Approximate values: calculated results with some random noise added.

Modelling In0.3125Al0.6875N/In0.0625Ga0.9375N (substrate: GaN(10−10)) with approximate HSE06+SOC, one finds that the ΔE_c (In0.0625Ga0.9375N relative to In0.3125Al0.6875N) is about -0.08 eV.
For GaSb/GaP0.125Sb0.875 (substrate: GaSb(001)), approximate HSE06+SOC gives the ΔE_c (GaP0.125Sb0.875 relative to GaSb) as -0.36 eV.
The entry for ZnS0.25Se0.75/MgS0.8125Se0.1875 (substrate: GaAs(001)) records the approximate HSE06+SOC ΔE_c (MgS0.8125Se0.1875 relative to ZnS0.25Se0.75) as 0.0 eV.
Result for Si0.5625Ge0.4375/Si0.9375Ge0.0625 (substrate: Si(001)), approximate HSE06+SOC level, ΔE_c (Si0.9375Ge0.0625 relative to Si0.5625Ge0.4375): -0.2 eV.
Property: ΔE_c (AlAs0.375Sb0.625 relative to AlAs0.75Sb0.25); system: AlAs0.75Sb0.25/AlAs0.375Sb0.625 (substrate: InP(001)); approximate HSE06+SOC value: 0.15 eV.
Question: For In0.125Al0.875As/AlAs0.875Sb0.125 (substrate: GaAs(001)), what is the ΔE_c (AlAs0.875Sb0.125 relative to In0.125Al0.875As) in approximate HSE06+SOC? Answer: about -0.16 eV.
The approximate HSE06+SOC functional places the ΔE_c (InAs relative to In0.6875Ga0.3125As) for In0.6875Ga0.3125As/InAs on InAs(001) at 0.09 eV.
Here the ΔE_c (In0.25Al0.75As0.875Sb0.125 relative to In0.4375Al0.5625As) for In0.4375Al0.5625As/In0.25Al0.75As0.875Sb0.125 (substrate: InP(001)) is given by approximate HSE06+SOC as 0.07 eV.
For the ΔE_c (AlAs0.3125Sb0.6875 relative to In0.5625Al0.4375As) for In0.5625Al0.4375As/AlAs0.3125Sb0.6875 (substrate: InP(001)), the approximate HSE06+SOC value is 0.3 eV.
Note on MgS0.4375Se0.5625/Cd0.5625Mg0.4375S (substrate: InP(001)): ΔE_c (Cd0.5625Mg0.4375S relative to MgS0.4375Se0.5625) with approximate HSE06+SOC is -0.91 eV.
Here the ΔE_c (LaAl0.25Sc0.75O3 relative to Ca0.5Pb0.5TiO3) for Ca0.5Pb0.5TiO3/LaAl0.25Sc0.75O3 (substrate: Ca0.5Pb0.5TiO3(001)) (remark: this method failed a lab check: barrier for electrons) is given by approximate dielectric-dependent hybrid+SOC as about 2.3 eV.
For reference, the approximate HSE06+SOC ΔE_c (In0.25Al0.75As0.1875Sb0.8125 relative to In0.9375Ga0.0625As0.75Sb0.25) for In0.9375Ga0.0625As0.75Sb0.25/In0.25Al0.75As0.1875Sb0.8125 (substrate: GaSb(001)) is about 1.25 eV.
Method: approximate HSE06+SOC; property: ΔE_c (In0.875Ga0.125As relative to In0.0625Ga0.9375Sb); structure: In0.0625Ga0.9375Sb/In0.875Ga0.125As on InAs(001); value: about -0.88 eV.
